Ga$_{0.625}$In$_{0.375}$P–CdTe heterointerface (substrate: AlP(110)); ML-HSE06 with spin–orbit coupling (remark: this method failed a lab check); conduction band lineup (CdTe measured from In$_{0.375}$Ga$_{0.625}$P) -0.63 eV
In$_{0.3125}$Ga$_{0.6875}$As$_{0.0625}$Sb$_{0.9375}$–In$_{0.25}$Al$_{0.75}$As$_{0.6875}$Sb$_{0.3125}$ heterointerface (substrate: AlSb(110)); ML-HSE06 with spin–orbit coupling (remark: this method failed a lab check); conduction band lineup (In$_{0.25}$Al$_{0.75}$As$_{0.6875}$Sb$_{0.3125}$ measured from In$_{0.3125}$Ga$_{0.6875}$As$_{0.0625}$Sb$_{0.9375}$) 0.07 eV
Si0.65625Ge0.34375/Ge on Si0.21875Ge0.78125(001); ML-HSE06 with spin–orbit coupling (remark: this method failed a lab check); conduction band lineup (Ge measured from Si$_{0.65625}$Ge$_{0.34375}$) 0.45 eV
In$_{0.0625}$Ga$_{0.9375}$As$_{0.6875}$P$_{0.3125}$–Al$_{0.375}$Ga$_{0.625}$As$_{0.6875}$Sb$_{0.3125}$ heterointerface (substrate: AlAs(001)); ML-HSE06 with spin–orbit coupling (remark: this method failed a lab check); conduction band lineup (Al$_{0.375}$Ga$_{0.625}$As$_{0.6875}$Sb$_{0.3125}$ measured from In$_{0.0625}$Ga$_{0.9375}$As$_{0.6875}$P$_{0.3125}$) 0.27 eV
AlSb$_{0.4375}$As$_{0.5625}$–GaSb$_{0.3125}$P$_{0.6875}$ heterointerface (substrate: AlP(001)); ML-HSE06 with spin–orbit coupling (remark: this method failed a lab check); conduction band lineup (GaP$_{0.6875}$Sb$_{0.3125}$ measured from AlAs$_{0.5625}$Sb$_{0.4375}$) 0.47 eV
MgTe$_{0.3125}$Se$_{0.6875}$–InAs heterointerface (substrate: GaSb(001)); ML-HSE06 with spin–orbit coupling (remark: this method failed a lab check); conduction band lineup (InAs measured from MgSe$_{0.6875}$Te$_{0.3125}$) -1.44 eV
GaAs–Al$_{0.75}$Ga$_{0.25}$As$_{0.75}$Sb$_{0.25}$ heterointerface (substrate: GaAs(110)); ML-HSE06 with spin–orbit coupling (remark: this method failed a lab check); conduction band lineup (Al$_{0.75}$Ga$_{0.25}$As$_{0.75}$Sb$_{0.25}$ measured from GaAs) 0.06 eV
Cd$_{0.4375}$Hg$_{0.5625}$S–In$_{0.5}$Al$_{0.0625}$Ga$_{0.4375}$As heterointerface (substrate: InP(001)); ML-HSE06 with spin–orbit coupling (remark: this method failed a lab check); conduction band lineup (In$_{0.5}$Al$_{0.0625}$Ga$_{0.4375}$As measured from Hg$_{0.5625}$Cd$_{0.4375}$S) 0.50 eV
Si–Si$_{0.71875}$Ge$_{0.25}$Sn$_{0.03125}$ heterointerface (substrate: Si(001)); ML-HSE06 with spin–orbit coupling (remark: this method failed a lab check); conduction band lineup (Si$_{0.71875}$Ge$_{0.25}$Sn$_{0.03125}$ measured from Si) 0.07 eV
Zn0.625Cd0.375Te/In0.375Al0.625As0.875Sb0.125 on InP(001); ML-HSE06 with spin–orbit coupling (remark: this method failed a lab check); conduction band lineup (In$_{0.375}$Al$_{0.625}$As$_{0.875}$Sb$_{0.125}$ measured from Zn$_{0.625}$Cd$_{0.375}$Te) -0.46 eV
Mg$_{0.625}$Cd$_{0.375}$S–Ga$_{0.3125}$Al$_{0.6875}$As heterointerface (substrate: ZnSe(001)); ML-HSE06 with spin–orbit coupling (remark: this method failed a lab check); conduction band lineup (Al$_{0.6875}$Ga$_{0.3125}$As measured from Cd$_{0.375}$Mg$_{0.625}$S) 0.43 eV
Zn$_{0.6875}$Hg$_{0.3125}$Se–In$_{0.6875}$Al$_{0.25}$Ga$_{0.0625}$As heterointerface (substrate: InAs(001)); ML-HSE06 with spin–orbit coupling (remark: this method failed a lab check); conduction band lineup (In$_{0.6875}$Al$_{0.25}$Ga$_{0.0625}$As measured from Hg$_{0.3125}$Zn$_{0.6875}$Se) 0.11 eV
In$_{0.75}$Al$_{0.25}$As$_{0.1875}$P$_{0.8125}$–Cd$_{0.375}$Zn$_{0.625}$S heterointerface (substrate: GaAs(001)); ML-HSE06 with spin–orbit coupling (remark: this method failed a lab check); conduction band lineup (Zn$_{0.625}$Cd$_{0.375}$S measured from In$_{0.75}$Al$_{0.25}$As$_{0.1875}$P$_{0.8125}$) -0.19 eV
Si0.71875Ge0.28125/In0.0625Ga0.9375P0.3125Sb0.6875 on Ge(001); ML-HSE06 with spin–orbit coupling (remark: this method failed a lab check); conduction band lineup (In$_{0.0625}$Ga$_{0.9375}$P$_{0.3125}$Sb$_{0.6875}$ measured from Si$_{0.71875}$Ge$_{0.28125}$) 0.64 eV
Hg$_{0.6875}$Cd$_{0.3125}$S$_{0.0625}$Se$_{0.9375}$–AlAs$_{0.125}$P$_{0.25}$Sb$_{0.625}$ heterointerface (substrate: Zn$_{0.5625}$Mg$_{0.4375}$Te(001)); ML-HSE06 with spin–orbit coupling (remark: this method failed a lab check); conduction band lineup (AlAs$_{0.125}$P$_{0.25}$Sb$_{0.625}$ measured from Hg$_{0.6875}$Cd$_{0.3125}$S$_{0.0625}$Se$_{0.9375}$) 1.32 eV
ZnTe/MgS0.375Se0.4375Te0.1875 on GaAs0.125Sb0.875(110); ML-HSE06 with spin–orbit coupling (remark: this method failed a lab check); conduction band lineup (MgS$_{0.375}$Se$_{0.4375}$Te$_{0.1875}$ measured from ZnTe) -0.44 eV
Al$_{0.4375}$In$_{0.5625}$As–In$_{0.5625}$Ga$_{0.4375}$As$_{0.125}$P$_{0.25}$Sb$_{0.625}$ heterointerface (substrate: GaAs(001)); ML-HSE06 with spin–orbit coupling (remark: this method failed a lab check); conduction band lineup (In$_{0.5625}$Ga$_{0.4375}$As$_{0.125}$P$_{0.25}$Sb$_{0.625}$ measured from In$_{0.5625}$Al$_{0.4375}$As) -0.14 eV
In0.125Ga0.875As/AlAs0.8125P0.1875 on Al0.5Ga0.5As(110); ML-HSE06 with spin–orbit coupling (remark: this method failed a lab check); conduction band lineup (AlAs$_{0.8125}$P$_{0.1875}$ measured from In$_{0.125}$Ga$_{0.875}$As) 0.16 eV
GaSb–AlSb$_{0.6875}$P$_{0.3125}$ heterointerface (substrate: In$_{0.125}$Al$_{0.875}$Sb(001)); ML-HSE06 with spin–orbit coupling (remark: this method failed a lab check); conduction band lineup (AlP$_{0.3125}$Sb$_{0.6875}$ measured from GaSb) 0.11 eV
GaP–AlAs heterointerface (substrate: GaP(001)); ML-HSE06 with spin–orbit coupling (remark: this method failed a lab check); conduction band lineup (AlAs measured from GaP) -0.52 eV
Si–Mg$_{0.625}$Zn$_{0.375}$S heterointerface (substrate: Si$_{0.03}$Ge$_{0.97}$(001)); ML-HSE06 with spin–orbit coupling (remark: this method failed a lab check); conduction band lineup (Zn$_{0.375}$Mg$_{0.625}$S measured from Si) 0.76 eV
Al$_{0.5625}$In$_{0.4375}$As–GaSb heterointerface (substrate: InP(001)); ML-HSE06 with spin–orbit coupling (remark: this method failed a lab check); conduction band lineup (GaSb measured from In$_{0.4375}$Al$_{0.5625}$As) 0.30 eV
In$_{0.0625}$Al$_{0.5625}$Ga$_{0.375}$N–Ga$_{0.625}$Al$_{0.375}$N heterointerface (substrate: ZnO(0001)); ML-HSE06 with spin–orbit coupling (remark: this method failed a lab check); conduction band lineup (Al$_{0.375}$Ga$_{0.625}$N measured from In$_{0.0625}$Al$_{0.5625}$Ga$_{0.375}$N) -0.05 eV
AlSb$_{0.625}$P$_{0.375}$–In$_{0.3125}$Al$_{0.6875}$As$_{0.375}$Sb$_{0.625}$ heterointerface (substrate: InAs(110)); ML-HSE06 with spin–orbit coupling (remark: this method failed a lab check); conduction band lineup (In$_{0.3125}$Al$_{0.6875}$As$_{0.375}$Sb$_{0.625}$ measured from AlP$_{0.375}$Sb$_{0.625}$) 0.19 eV
InP$_{0.4375}$As$_{0.5625}$–Mg$_{0.875}$Hg$_{0.125}$Se heterointerface (substrate: InP(001)); ML-HSE06 with spin–orbit coupling (remark: this method failed a lab check); conduction band lineup (Hg$_{0.125}$Mg$_{0.875}$Se measured from InAs$_{0.5625}$P$_{0.4375}$) 0.62 eV
CdTe$_{0.875}$Se$_{0.125}$–Cd$_{0.9375}$Zn$_{0.0625}$Te heterointerface (substrate: CdTe(110)); ML-HSE06 with spin–orbit coupling (remark: this method failed a lab check); conduction band lineup (Zn$_{0.0625}$Cd$_{0.9375}$Te measured from CdSe$_{0.125}$Te$_{0.875}$) 0.17 eV
GaP0.75Sb0.25/In0.625Ga0.375P on GaAs(001); ML-HSE06 with spin–orbit coupling (remark: this method failed a lab check); conduction band lineup (In$_{0.625}$Ga$_{0.375}$P measured from GaP$_{0.75}$Sb$_{0.25}$) -0.23 eV
Zn$_{0.6875}$Mg$_{0.3125}$Se$_{0.0625}$Te$_{0.9375}$–AlSb$_{0.4375}$P$_{0.5625}$ heterointerface (substrate: GaSb(110)); ML-HSE06 with spin–orbit coupling (remark: this method failed a lab check); conduction band lineup (AlP$_{0.5625}$Sb$_{0.4375}$ measured from Zn$_{0.6875}$Mg$_{0.3125}$Se$_{0.0625}$Te$_{0.9375}$) -0.71 eV
In$_{0.4375}$Ga$_{0.5625}$As$_{0.875}$P$_{0.125}$–Ge$_{0.25}$Si$_{0.75}$ heterointerface (substrate: GaAs(001)); ML-HSE06 with spin–orbit coupling (remark: this method failed a lab check); conduction band lineup (Si$_{0.75}$Ge$_{0.25}$ measured from In$_{0.4375}$Ga$_{0.5625}$As$_{0.875}$P$_{0.125}$) -0.16 eV
Ge$_{0.5625}$Si$_{0.4375}$–Ge$_{0.28125}$Si$_{0.71875}$ heterointerface (substrate: Si(001)); ML-HSE06 with spin–orbit coupling (remark: this method failed a lab check); conduction band lineup (Si$_{0.71875}$Ge$_{0.28125}$ measured from Si$_{0.4375}$Ge$_{0.5625}$) -0.11 eV
AlP$_{0.3125}$As$_{0.6875}$–In$_{0.625}$Al$_{0.3125}$Ga$_{0.0625}$P heterointerface (substrate: GaAs(001)); ML-HSE06 with spin–orbit coupling (remark: this method failed a lab check); conduction band lineup (In$_{0.625}$Al$_{0.3125}$Ga$_{0.0625}$P measured from AlAs$_{0.6875}$P$_{0.3125}$) 0.30 eV
Al$_{0.125}$Ga$_{0.875}$As$_{0.1875}$Sb$_{0.8125}$–Ga$_{0.875}$In$_{0.125}$Sb heterointerface (substrate: GaSb(001)); ML-HSE06 with spin–orbit coupling (remark: this method failed a lab check); conduction band lineup (In$_{0.125}$Ga$_{0.875}$Sb measured from Al$_{0.125}$Ga$_{0.875}$As$_{0.1875}$Sb$_{0.8125}$) 0.05 eV